- C₆H₈KN₅O₂ (Cm): ML-r2SCAN+rVV10 valence-band density-of-states effective mass 11 m0
- MnMo₂O₈ (P1̄): ML-r2SCAN+U valence-band density-of-states effective mass 7 m0